Approximate values: calculated results with some random noise added.

Going by approximate DFT-r2SCAN, the E_mig for 3D diffusion for migration of the Hf interstitial in 3C-carborundum (4+ charge state) should be 2.77 eV.
The interfacial segregation energy (Ge bulk reference) for As in place of Ge or Si at the interface of Ge on Si0.25Ge0.75(001) (1.59×10¹⁴ per cm²) (remark: the alloy is an ordered stand-in), according to approximate DFT-r2SCAN, is -0.11 eV.
The work per unit area to rigidly separate the interface for the SnS2 monolayer/Hf(10-10) interface (remark: the sheet didn't stay whole), according to approximate r2SCAN+rVV10, is about 9.05 J/m2.
Note that the approximate r2SCAN with hybrid band edges conduction-edge offset (Tb1O0.91N0.39 minus GaAs) for an a-TbO0.91N0.39 gate dielectric on GaAs (remark: a learned potential made the glass; this method failed its lab check; 4f levels left out) is about 1.1 eV.
In this work, the binding energy E_b (neutral defects, > 0 is attractive) for an In–Ga defect pair (InGe–GaGe) in diamond-cubic germanium at the approximate DFT-HSE06 level is 0.07 eV.
As for the S-doped a-Pt0.50Si0.50/Si contact (sample 4, dopant on Si site 2 in plane 2, with 4 Si neighbors), the change in n-type Schottky barrier height with approximate HSE06+SOC comes out at -0.71 eV.
In this work, the (2+/+) thermodynamic transition level below the conduction band edge for Mo on In's site next to interstitial F in bixbyite In2O3 (Ia-3) (remark: Mo_In–F_i(+2) is lower with its parts further apart) at the approximate DFT-HSE06 level is 1.02 eV.
Property: VBO (MoSi2N4 − ZrNI); system: a vertical ZrNI/MoSi2N4 heterostructure of monolayers (remark: this method failed a lab check: barrier for holes); approximate r2SCAN+rVV10 with HSE06 band edges value: about -1.16 eV.
Approximate DFT-r2SCAN puts the segregation energy from bulk Al0.25Ga0.75As for Bi in place of As at the interface of Al0.25Ga0.75As on GaAs(001) (0.78×10¹⁴ per cm²) at -0.11 eV.
If you need the segregation energy from bulk Al0.25Ga0.75N for Mg substituting for Al or Ga at the Al0.25Ga0.75N/GaN(0001) interface (at a coverage of 2.85 × 10¹⁴ atoms cm⁻²), approximate DFT-HSE06 gives about -0.04 eV.
The binding energy E_b (Cd(Ga)⁻ + Zn(Ga)⁻ + 2 h⁺ → (Cd(Ga)-Zn(Ga))⁰, > 0 is attractive) for a Zn–Cd defect pair (ZnGa–CdGa) in 3C-gallium(III) phosphide, according to approximate DFT-HSE06, is 0.5 eV.
Density functional theory with approximate DFT-HSE06 puts the interfacial segregation energy (Ge bulk reference) for Li as an interstitial at the interface of Ge on Si(111) (1.95×10¹⁴ per cm²) at about -0.10 eV.
The predicted upper bound for the barrier height of long-range 3-D migration for migration of the Mo interstitial in rutile titania (6+ charge state) (remark: r2SCAN's barrier changed by +0.97 eV from the smaller supercell to the larger, so it may not be converged in the cell's size), using approximate DFT-r2SCAN, is 1.8 eV.
